These notes report only estimates from a machine-learned model of what the named methods would give, not calculations or measurements. Some random noise has been added.

[ML-r2SCAN meta-GGA] The interface segregation energy for the SiO1.22N0.52/Si(100) interface with the Fe_i defect (remark: an idealized interface; a learned potential made the glass) is -0.2 eV.
According to ML-HSE06 hybrid DFT, the association energy (neutral defects, positive if bound) for Li on the Si site neighboring Mg on the Si site (LiSi–MgSi) in zinc-blende Si0.5Ge0.5 (alloy with ordered site occupancy) equals 1.1 eV.
Next is Au(001) in contact with Pd2Si(0001) across an interface containing 8.3e14 C atoms per square centimetre (remark: not checked against measurements), where ML-r2SCAN meta-GGA puts the relaxed film-substrate work of separation at 0.4 J m⁻².
Q: What is the ML-r2SCAN meta-GGA relaxed work of separation (impurity left on the energetically preferred surface) for the interface between In(101) and CoSi2(110) containing N at 6.0 atoms per nm² (remark: not checked against measurements)? A: 1.3 J m⁻².
For the interfacial work of separation (both surfaces relaxed, impurity retained by the one that binds it more strongly) of a film of Pt(001) on La2SiO5(100) with a sheet density of 1.3e15 Si atoms per cm² at the interface (remark: not checked against measurements), ML-r2SCAN meta-GGA yields about 0.8 J m⁻².
The short answer is that the ML-HSE06 hybrid DFT binding energy (positive if they attract) (between neutral defects) for a defect pair of a substitutional Ni impurity at the Al site and a substitutional Co impurity at the Al site in rhombohedral AlLaO3 (R-3c, #167) is 0.6 eV.
Question: For a complex of oxygen incorporated on the silicon sublattice and scandium incorporated on the silicon sublattice in zinc-blende SiGe (alloy in an ordered configuration), what is the binding energy (positive if they attract) (between neutral defects) in ML-HSE06 hybrid DFT? Answer: about 2.16 eV.
This section concerns an interface holding F impurities at 8.4e14 cm⁻² between Ga(010) and MgF2(110) (remark: not checked against measurements), whose work of separation (relaxed separated slabs minus the joined interface, per unit area, with the impurity on its preferred side) in ML-r2SCAN meta-GGA is 0.7 J m⁻².
[ML-r2SCAN meta-GGA] The segregation energy (negative when the best interface site is more stable than a site inside the semiconductor) for a single N interstitial at the boundary between SiGe(100) and a film of CoSi (FeSi type) (remark: an idealized interface) is -1.9 eV.
If you need the binding energy (positive if they attract) (between neutral defects) for the lithium–silver complex (Li_Ge–Ag_i) in α-quartz germania (P3_121, No. 152), ML-HSE06 hybrid DFT gives 5.9 eV.
What does ML-HSE06 hybrid DFT give for the binding energy (positive if they attract) (between neutral defects) of the niobium-fluorine pair ($\mathrm{Nb_{Si}}$–$\mathrm{F_{i}}$) in Si? 1.7 eV.
ML-r2SCAN meta-GGA | Cu(001) bonded to α-cristobalite-type SiO2(101) with P at an areal density of 6.1 nm^-2 in between (remark: not checked against measurements) | relaxed adhesion energy (work per area to split the interface, minimized over which surface keeps the impurity) | 0.09 J m⁻²
The ML-r2SCAN meta-GGA result for the dopant segregation energy (best interface site relative to the semiconductor interior, negative if the interface is preferred) of an interface between LaGe and SiGe(100) containing a single Cr interstitial (remark: an idealized interface) is -2.1 eV.
